These notes report only estimates from a machine-learned model of what the named methods would give, not calculations or measurements. Some random noise has been added.

According to ML-predicted HSE06, the neutral-pair binding energy (positive when the pair is more stable than its separate neutral parts) for Cu at a site normally held by Ge with the vanadium-on-Si substitution as its nearest neighbour in SiGe (F-43m) equals 1.47 eV.
For the segregation energy of a single H interstitial at the boundary between Si(001) and a film of BaSi (remark: an idealized interface), ML-predicted r2SCAN yields -1.3 eV.
The ML-predicted r2SCAN+rVV10 number for the relaxed separation work of Pt(001) deposited over 4.5 atoms/nm² of O on Sr-ended SrHfO3(101) (orthorhombic perovskite structure) (remark: this method failed a lab check: a work of adhesion's change between two substrates) is 1.5 J/m2.
We consider Co(0001) in contact with rock salt-type TiN(110) across an interface containing P at a dose of 7.9e14 cm^-2 (remark: not checked against measurements), for which the ML-predicted r2SCAN relaxed interfacial work of separation is 1.99 J/m².
Modelling an extra Au atom between lattice sites directly beside substitutional Ba on the Sn site in SnO2 (P42/mnm) with ML-predicted HSE06, one finds that the neutral-state binding energy is 2.5 eV.
Property: defect-pair binding energy; system: the first-neighbour pair formed by the Ti interstitial and a single P atom replacing O in bixbyite In2O3 (remark: all defects neutral); ML-predicted HSE06 value: 2.1 eV.
Property: neutral-pair binding energy; system: the first-neighbour pair formed by a vacant Se site and Re at a site normally held by W in monolayer WSe2; ML-predicted HSE06 value: 0.6 eV.
Going by ML-predicted r2SCAN+rVV10, the work of separation for the Au(001)-on-rutile-type IrO2(110) interface carrying 8.8 atoms/nm² of P (remark: this method has passed no lab check, and failed one on pairs that react) should be about 2.1 J/m2.
The table lists the ML-predicted HSE06 association energy (energy released on pairing, with all species neutral) for the Sc_i defect in the first coordination shell of O at a site normally held by Te in zinc-blende CdTe as 1.46 eV.
System: H substituting for Si in the first coordination shell of one F atom in an interstitial position in SiGe (F-43m) (remark: all defects neutral); functional: ML-predicted HSE06; binding energy: 1.67 eV.
For the pair binding energy (neutral charge states, negative if unbound) for the nearest-neighbour pair of substitutional P and Mg at a site normally held by Si in silicon, the ML-predicted HSE06 value is 2.24 eV.
For the defect-pair binding energy (all species neutral, positive for attraction) of a defect pair in hexagonal La2O3 with an extra Na atom between lattice sites next to one P atom in place of a host La atom, ML-predicted HSE06 yields 0.8 eV.
The ML-predicted HSE06 value of the defect-defect binding energy for substitutional C on the Ga site immediately neighbouring the Zn interstitial in GaAs (remark: all defects neutral) is about 1.5 eV.
The ML-predicted HSE06 binding energy (energy released when two neutral defects form a neutral pair) for substitutional Se on the O site and substitutional Ru on the Ce site on neighbouring sites in fluorite CeO2 is 1.9 eV.
Property: binding energy (energy released when two neutral defects form a neutral pair); system: the nearest-neighbour pair of Zn on the Si sublattice and Mn at a site normally held by Ge in SiGe; ML-predicted HSE06 value: 0.44 eV.
Method: ML-predicted HSE06; property: neutral complex binding energy; structure: N substituting for O and one B atom in place of a host Ce atom on neighbouring sites in CeO2; value: about 0.2 eV.
